ML estimates for possibly hypothetical materials (not calculations)

ML-r2SCAN+U predicts that triclinic Ba<sub>2</sub>AcFeO<sub>6</sub> in P-1 has a vibrational free energy (600 K) of -102 meV/atom.
ML-DFT-r2SCAN gives tetragonal CaOs<sub>2</sub>P<sub>2</sub> in I4/mmm a vibrational free energy (600 K) of -116 meV/atom.
ML-DFT-r2SCAN predicts that Li3LaCeNp2AsSe9 in P21/c has a vibrational free energy (600 K) of -188 meV/atom.
ML-DFT-r2SCAN gives monoclinic SrSn<sub>2</sub>Se<sub>3</sub> in Cm a vibrational free energy (600 K) of -235 meV/atom.
ML-DFT-r2SCAN gives orthorhombic GdYO<sub>3</sub> in Pnma a vibrational free energy (600 K) of -82 meV/atom.
ML-r2SCAN+rVV10 predicts that monoclinic Ca<sub>3</sub>Se<sub>2</sub>S in C2/c has a vibrational free energy (600 K) of -149 meV/atom.
ML-DFT-r2SCAN predicts that monoclinic Ba<sub>3</sub>SrP<sub>2</sub>F<sub>2</sub> in Cm has a vibrational free energy (600 K) of -189 meV/atom.
ML-DFT-r2SCAN predicts that orthorhombic CaBiO(CO<sub>3</sub>)F in Pcca has a vibrational free energy (600 K) of -44 meV/atom.